Estimates from a network trained on simulations (not simulated directly).

Compound & Symmetry & Method & Remark & Highest optical phonon frequency at Γ [cm^-1] \\
\hline
Rb2K3TcO6 & C2/m & ML-DFT-r2SCAN & without LO-TO splitting & 668 \\
Ca$_2$BaTe$_3$ & P$\bar{3}$m1 & ML-r2SCAN+rVV10 & without LO-TO splitting & 211 \\